# Neural-network predictions for possibly hypothetical materials

Calculations on Ag(001) on Ti-ended Ti5Si3(10−11) (Mn5Si3 structure) with ML-r2SCAN+rVV10 (remark: this method failed a lab check) yield an ideal work of separation of 2.49 J m-2.

With ML-r2SCAN+rVV10, we obtain for the SrHfO<sub>3</sub> (001)–Os (0001) interface (remark: this method failed a lab check) an ideal work of separation of 1.65 J m-2.

With ML-r2SCAN+rVV10, we obtain for the corundum-structured Al<sub>2</sub>O<sub>3</sub> (11−20)–Na (110) interface (remark: this method failed a lab check) an ideal work of separation of 0.78 J m-2.

Calculations on the TiC (110)–CuZn (110) interface with ML-r2SCAN+rVV10 (remark: this method failed a lab check) yield an ideal work of separation of 3.46 J m-2.

With ML-r2SCAN+rVV10, we obtain for the YF<sub>3</sub> (010)–Al (001) interface (remark: this method failed a lab check) an ideal work of separation of 0.23 J m-2.

With ML-r2SCAN+rVV10, we obtain for NiAl(110) on Nb2O5(110) (B-type pentoxide structure) (remark: this method failed a lab check) an ideal work of separation of 1.03 J m-2.

Calculations on the Mo<sub>2</sub>N (001)–TiAl (101) interface with ML-r2SCAN+rVV10 (remark: this method failed a lab check) yield an ideal work of separation of 3.71 J m-2.

Calculations on the NaCl (001)–Os (0001) interface with ML-r2SCAN+rVV10 (remark: this method failed a lab check) yield an ideal work of separation of 0.45 J m-2.

Calculations on the S-terminated Ti<sub>2</sub>SC (0001)–Ce (111) interface with ML-r2SCAN+rVV10 (remark: this method failed a lab check) yield an ideal work of separation of 3.03 J m-2.

With ML-r2SCAN+rVV10, we obtain for the AlPO<sub>4</sub> (10−12)–CuPd (110) interface (remark: this method failed a lab check) an ideal work of separation of 0.66 J m-2.

With ML-r2SCAN+rVV10, we obtain for the Mo<sub>2</sub>N (001)–Al (111) interface (remark: this method failed a lab check) an ideal work of separation of 2.82 J m-2.

Calculations on the Mo<sub>2</sub>C (110)–Co (0001) interface with ML-r2SCAN+rVV10 (remark: this method failed a lab check) yield an ideal work of separation of 4.07 J m-2.